Estimates, from a fitted model

ML-estimated bulk modulus K [GPa]:
Li2Ga0.9Y0.1O3: 81
YbTe2Se2F7: 26.9
Sc24Dy5: 51
Ba0.97Ti0.156Ru0.364Si1.5O5 (C2/c, #15): 86
In3RuTm: 96
Fe0.95S0.01O0.99: 152
GdFeS3: 81
Na0.2Li0.8N3: 21.7
LiGa0.04Pt1.96: 161
Ba3La4Hf4Si3O23: 113
K2FeF4: 48.3
sodium nickel phosphate: 79
LuFe2Al10: 114
Cu4TiSb12 (Im-3, #204): 71
Cu2Ba7F18: 57
Nb3In0.4312Ga0.1078Te4: 73
MnCeO4: 171
Yb0.4Ca0.6: 18.3
LuAgSe2: 58
CeCd2Si2: 75
AlCO3: 128
Cr2IC: 92
Lu2Hf2O7: 175
Sc2ZnO4: 173